Machine-learning estimates, not calculations

Task: estimate the ML-estimated HSE06 result for Se on O's site next to Ta on Hf's site in HfO2 (space group Pca21) (remark: shallow levels aren't counted).
Answer: transition level above valence band (+5/+3) 0.9 eV

Q: What does surrogate HSE06 give for an iron–hafnium defect pair (Fe$_{Ga}$–Hf$_{Ga}$) in monoclinic gallium oxide (remark: shallow levels aren't counted)?
A: The transition level above valence band (+1/0) is 3.24 eV.

Task: estimate the surrogate r²SCAN result for diffusion of silicon-site oxygen via silicon vacancies in 3C-silicon carbide (space group F$\bar{4}$3m) (doubly positive).
Answer: migration barrier 7.48 eV

Q: What does surrogate HSE06 give for Mn on Ga's site next to interstitial vanadium (V, which isn't a vacancy) in wurtzite GaN (space group P63mc) (remark: shallow levels aren't counted)?
A: The transition level above valence band (+1/0) is 2.63 eV.

Task: estimate the ML-HSE06 result for Be on B's site next to Fe on B's site in BN (space group F-43m).
Answer: binding energy (positive if they attract) (Be_B(-1) + Fe_B(+1) → Be_B–Fe_B(0)) 0.97 eV

Task: estimate the estimated r²SCAN result for Fe migration by the interstitial mechanism in GeO2 (space group P3121) (α-quartz, charge 0).
Answer: migration barrier 0.42 eV

Task: estimate the ML-estimated HSE06 result for a phosphorus–potassium defect pair (P$_{Si}$–K$_{i}$) in diamond cubic silicon (space group Fd$\bar{3}$m).
Answer: binding energy (positive if they attract) (P_Si(+1) + K_i(+1) + 2 e⁻ → P_Si–K_i(0)) 0.08 eV

Q: What does ML-predicted r²SCAN give for niobium interstitial migration in rhombohedral lanthanum aluminate (space group R$\bar{3}$c) (triply positive)?
A: The migration barrier is 2.17 eV.

Task: estimate the surrogate HSE06 result for a magnesium–sodium defect pair (Mg$_{C}$–Na$_{C}$) in diamond (carbon).
Answer: binding energy (positive if they attract) (Mg_C(-2) + Na_C(-1) → Mg_C–Na_C(-3)) 4.8 eV

Task: estimate the ML-HSE06 result for tantalum interstitial migration in ordered ferroelectric HZO (space group Pc) (triply positive).
Answer: migration barrier 2.25 eV

Task: estimate the surrogate HSE06 result for a magnesium–phosphorus defect pair (Mg$_{In}$–P$_{O}$) in cubic indium oxide.
Answer: binding energy (positive if they attract) (Mg_In(-1) + P_O(+1) → Mg_In–P_O(0)) 0.9 eV

Q: What does ML-HSE06 give for a calcium–yttrium defect pair (Ca$_{Sn}$–Y$_{Sn}$) in rutile tin dioxide (space group P4$_2$/mnm) (remark: shallow levels aren't counted)?
A: The transition level above valence band (+1/0) is 0.57 eV.

Task: estimate the ML-estimated HSE06 result for a sodium–tellurium defect pair (Na$_{Mg}$–Te$_{O}$) in magnesium oxide (space group Fm$\bar{3}$m).
Answer: binding energy (positive if they attract) (Na_Mg(-1) + Te_O(+2) → Na_Mg–Te_O(+1)) 1.38 eV

Task: estimate the ML-HSE06 result for a copper–sodium defect pair (Cu$_{i}$–Na$_{i}$) in quartz (silica) (space group P3$_2$21).
Answer: binding energy (positive if they attract) (Cu_i(+1) + Na_i(+1) → Cu_i–Na_i(+2)) -0.97 eV

Task: estimate the surrogate HSE06 result for a sodium atom occupying a scandium lattice site adjacent to hydrogen in an interstitial position in C-type scandium(III) oxide.
Answer: binding energy (positive if they attract) (Fermi level at the conduction band's bottom) -0.4 eV

Task: estimate the ML-predicted HSE06 result for a cadmium–tin defect pair (Cd$_{Zr}$–Sn$_{Zr}$) in m-zirconia.
Answer: binding energy (positive if they attract) (Cd_Zr(-2) + Sn_Zr(0) → Cd_Zr–Sn_Zr(-2)) 0.15 eV

Q: What does ML-HSE06 give for a fluorine–copper defect pair (F$_{O}$–Cu$_{i}$) in sapphire (alumina)?
A: The binding energy (positive if they attract) (F_O(-1) + Cu_i(-1) → F_O–Cu_i(-2)) is 1.68 eV.

Q: What does estimated HSE06 give for P on Ti's site next to interstitial Mn in anatase TiO2 (space group I41/amd)?
A: The binding energy (positive if they attract) (P_Ti(+1) + Mn_i(+7) → P_Ti–Mn_i(+8)) is 0.16 eV.

Q: What does ML-predicted HSE06 give for a calcium–hydrogen defect pair (Ca$_{Zn}$–H$_{i}$) in zinc-blende ZnSe (space group F$\bar{4}$3m) (remark: shallow levels aren't counted)?
A: The transition level above valence band (+1/-1) is 1.75 eV.

Task: estimate the ML-estimated HSE06 result for a barium–fluorine defect pair (Ba$_{Ga}$–F$_{i}$) in CuAu-I ordered InGaAs$_2$ (ordered mixed crystal).
Answer: binding energy (positive if they attract) (between neutral defects) 1.13 eV